Within ML-r²SCAN+rVV10 and r²SCAN, BiScTe3 in R3m is found to have a polaronic electron mass of 0.89 m_0. scandium zirconate in Pnna was studied in ML-DFT-r2SCAN, where its polaronic electron mass equals 8.3 m_0. Within ML-DFT-r2SCAN, PtIn6Ge2O8 in Cm is found to have a polaronic electron mass of 0.299 m_0. CsRbTiS3 in C2/m was studied in ML-r²SCAN+rVV10 and r²SCAN, where its polaronic electron mass equals 6.2 m_0. Within ML-DFT-r2SCAN, Be2SiSe4 in Pnma is found to have a polaronic electron mass of 0.55 m_0. BaSn(FeO3)2 in R-3 was studied in ML-DFT-r2SCAN, where its polaronic electron mass equals 5.7 m_0. Within ML-r²SCAN+rVV10 and r²SCAN, C5H4ClNO3S in P2_1/c is found to have a polaronic electron mass of 6.5 m_0. Gd2Zn2O5 in Pna2_1 was studied in ML-DFT-r2SCAN, where its polaronic electron mass equals 0.59 m_0.